Estimated by a model fitted to DFT

Si, Ni-Ni pair (Ni_i–Ni_i); ML-estimated HSE06; pairing energy for p-type limit, EF = Ev (> 0 is attractive) 0.12 eV
2H-WSe2 (space group P63/mmc), Be-Nb pair (Be_W–Nb_W); surrogate HSE06; pairing energy for p-type limit, EF = Ev (> 0 is attractive) 0.5 eV
GeO2 (space group P3121), migration of the Se interstitial, α-quartz, -2 charge state; ML-estimated r2SCAN; migration barrier 0.75 eV
In2O3 (space group Ia-3), W migration by the interstitial mechanism, bixbyite, charge +1; ML-predicted r2SCAN; migration barrier 1.5 eV
SiC (space group F-43m), migration of the Co interstitial, 3C, neutral; estimated r2SCAN; migration barrier 1.85 eV
tetragonal SrTiO3 (space group I4/mcm), complex formed by an Y-for-Sr substitution and vanadium in an interstitial position; ML-HSE06; pairing energy for Y_Sr• + vanadium_i× ⇌ (Y_Sr-vanadium_i)• (> 0 is attractive) 0.06 eV
HfO2 (space group Pca21), P migration by the vacancy mechanism, polar orthorhombic, on O's site, paired with a vacancy of O, charge +3; ML-estimated r2SCAN; migration barrier 1.59 eV
Ge, Al-Sr pair (Al_Ge–Sr_Ge); surrogate HSE06; pairing energy for Al_Ge′ + Sr_Ge• ⇌ (Al_Ge-Sr_Ge)× (> 0 is attractive) 0.82 eV
InGaZnO4 (space group P2/m), Lu on In's site next to Sc on Ga's site, an ordered alloy; ML-HSE06; pairing energy for Lu_In• + Sc_Ga× ⇌ (Lu_In-Sc_Ga)• (> 0 is attractive) 0.07 eV
La2O3 (space group P-3m1), I migration by the vacancy mechanism, hexagonal, on O's site, paired with a vacancy of O, charge +3; ML-HSE06; migration barrier 1.99 eV
wurtzite GaN (space group P63mc), Lu on Ga's site next to interstitial F; estimated HSE06 (remark: shallow levels aren't counted); acceptor ionization energy (0/1-) 0.64 eV
BeO (space group P63mc), migration of the W interstitial, wurtzite, +2 charge state; surrogate r2SCAN; migration barrier 2.09 eV
ZnSe, H-K pair (H_i–K_i); ML-HSE06; pairing energy for H_i′ + K_i• ⇌ (H_i-K_i)× (> 0 is attractive) 0.72 eV
TiO2 (space group I41/amd), migration of the W interstitial, anatase, +2 charge state; ML-predicted HSE06; migration barrier 1.83 eV
GaAs, Si-O pair (Si_As–O_i); ML-HSE06; pairing energy for Si_As′ + O_i× ⇌ (Si_As-O_i)′ (> 0 is attractive) 0.37 eV
β-Ga2O3 (space group C2/m), Mo-Mo pair (Mo_Ga–Mo_Ga); estimated HSE06; pairing energy for neutral pair from neutral constituents (> 0 is attractive) 0.19 eV
monoclinic ZrO2 (space group P21/c), Cu-W pair (Cu_Zr–W_Zr); estimated HSE06 (remark: shallow levels aren't counted); (3+/2+) thermodynamic transition level above the valence band edge 0.2 eV
GaP, Al-Be pair (Al_Ga–Be_Ga); ML-predicted HSE06; pairing energy for n-type limit, EF = Ec (> 0 is attractive) 0.01 eV
CuAu-I ordered In0.5Ga0.5As, Li-Sn pair (Li_Ga–Sn_In), ordered alloy; ML-HSE06 (remark: shallow levels aren't counted); acceptor ionization energy (0/1-) 0.01 eV
BN (space group F-43m), Mo-O pair (Mo_B–O_N); ML-HSE06 (remark: shallow levels aren't counted); (3+/2+) thermodynamic transition level above the valence band edge 0.9 eV
α-Al2O3 (space group R-3c), Ag-vacancy pair (Ag_Al–V_Al); surrogate HSE06 (remark: shallow levels aren't counted); (3-/4-) thermodynamic transition level above the valence band edge 2.67 eV
cubic Y2O3 (space group Ia-3), S-Si pair (S_O–Si_Y); ML-predicted HSE06 (remark: shallow levels aren't counted); (1+/1-) thermodynamic transition level below the conduction band edge 0.94 eV
rutile SnO2 (space group P42/mnm), N-N pair (N_O–N_O); estimated HSE06; pairing energy for N_O× + N_O•• ⇌ (N_O-N_O)•• (> 0 is attractive) 2.69 eV
ZnO, I-Be pair (I_O–Be_i); ML-HSE06; pairing energy for I_O• + Be_i•• + 2 e⁻ ⇌ (I_O-Be_i)• (> 0 is attractive) -0.48 eV